Estimates for ideal, clean interfaces

I-43m Pd16S7(110) covered by P63/mmc AlTi4N3(0001) by ML-estimated r2SCAN+rVV10 -> work of separation 4.69 J/m²
P42/mnm CrO2(100) on Pnnm Pd2B(101) by ML-estimated r2SCAN+rVV10 -> work of separation 1.45 J/m²
C2/c GdNbO4(110) covered by Pca21 ZrO2(100) by ML-estimated r2SCAN+rVV10 -> work of separation 1.28 J/m²
P6/mmm LaCu2(10-11) covered by Pm-3m YB6(110) by ML-estimated r2SCAN+rVV10 -> work of separation 3.14 J/m²
P63/mmc BN(0001) covered by Pm-3m LaMg(110) by ML-estimated r2SCAN+rVV10 (remark: this method failed a lab check: work of separation) -> work of separation 0.45 J/m²
P4/nmm BaHCl(101) covered by F-43m TiNiSn(100) by ML-estimated r2SCAN+rVV10 -> work of separation 1.33 J/m²
Pnma Ir2Si(001) on Pnma ZrPtGe(001) by ML-estimated r2SCAN+rVV10 -> work of separation 3.78 J/m²
Fm-3m LaS(100) on P4/mmm MnPd(101) by ML-estimated r2SCAN+rVV10 -> work of separation 1.86 J/m²
Cmcm Pd3S(001) covered by Pm-3n Nb3Sn(100) by ML-estimated r2SCAN+rVV10 -> work of separation 3.86 J/m²
Fm-3m Th(111) covered by I4/mcm W5Si3(110) by ML-estimated r2SCAN+rVV10 -> work of separation 3.51 J/m²
Fd-3m C(110) covered by R-3c InBO3(10-11) by ML-estimated r2SCAN+rVV10 -> work of separation 1.42 J/m²
I4/m Ti5Se4(110) on Fm-3m ScSe(100) by ML-estimated r2SCAN+rVV10 -> work of separation 0.63 J/m²
Fd-3m LaMg2(110) covered by Pm-3m HoTl(110) by ML-estimated r2SCAN+rVV10 -> work of separation 1.97 J/m²
Cmc21 WP2(021) on Pnma TiSi(210) by ML-estimated r2SCAN+rVV10 -> work of separation 1.98 J/m²
I4/mcm Nb5Si3(110) covered by Pm-3m NiAl(110) by ML-estimated r2SCAN+rVV10 -> work of separation 3.56 J/m²
Pm-3m NiAl(110) covered by P63/mmc Pt2Si3(10-10) by ML-estimated r2SCAN+rVV10 -> work of separation 2.59 J/m²
Fd-3m YNi2(110) on P-62m NaO(10-10) by ML-estimated r2SCAN+rVV10 (remark: this method failed a lab check: work of separation) -> work of separation 2.91 J/m²
P63/mmc Hf(0001) covered by I41md TaP(001) by ML-estimated r2SCAN+rVV10 -> work of separation 4.88 J/m²
Fm-3m TaC(100) covered by Fm-3m ZrN(100) by ML-estimated r2SCAN+rVV10 -> work of separation 3.49 J/m²
Fm-3m YSe(100) covered by Pm-3n V3Sb(110) by ML-estimated r2SCAN+rVV10 -> work of separation 2.53 J/m²
Pnma SrCaSi(101) covered by Cmcm BaZnOS(010) by ML-estimated r2SCAN+rVV10 -> work of separation 0.65 J/m²
Pnma GeSe(001) covered by Pnnm NiSb2(110) by ML-estimated r2SCAN+rVV10 (remark: this method failed a lab check: work of separation) -> work of separation 0.49 J/m²
Pm-3m FeNi3(100) covered by P4/nmm ZrSiS(001) by ML-estimated r2SCAN+rVV10 -> work of separation 2.57 J/m²
Pm-3m TbHg(100) on Pm-3n Nb3Ge(111) by ML-estimated r2SCAN+rVV10 -> work of separation 3.15 J/m²
R-3c Ga2O3(0001) covered by P63/mmc C(0001) by ML-estimated r2SCAN+rVV10 (remark: this method failed a lab check: work of separation) -> work of separation 0.43 J/m²
P63/mmc PdTe(10-10) on Pnnm Ti2Se(010) by ML-estimated r2SCAN+rVV10 -> work of separation 2.2 J/m²
Pnma MoO3(100) covered by Fm-3m LaMg3(100) by ML-estimated r2SCAN+rVV10 (remark: this method failed a lab check: work of separation) -> work of separation 4.76 J/m²
R-3m KErS2(10-14) on Fm-3m Mg2Ge(111) by ML-estimated r2SCAN+rVV10 -> work of separation 0.82 J/m²
I4/mcm Ta2B(001) covered by Fm-3m Au(100) by ML-estimated r2SCAN+rVV10 -> work of separation 4.43 J/m²
Fm-3m Au(111) on I4/mmm Bi2O2Se(112) by ML-estimated r2SCAN+rVV10 (remark: this method failed a lab check: work of separation) -> work of separation 0.92 J/m²
R-3m NiBr2(0001) on P-1 Te3SeO8(001) by ML-estimated r2SCAN+rVV10 -> work of separation 0.17 J/m²
Cmcm Zr3AlN(001) covered by I4/mmm NbPd3(112) by ML-estimated r2SCAN+rVV10 -> work of separation 3.68 J/m²